# Estimates from a network trained on simulations for possibly hypothetical materials (not simulated directly)

ML-r2SCAN run on NdNi₃Pt₈YZn₄ (P4̄m2, #115) finished: rms Fermi velocity = 3.75 ×10⁵ m/s
ML-r2SCAN run on Ir₄P (Immm, #71) finished: rms Fermi velocity = 4.52 ×10⁵ m/s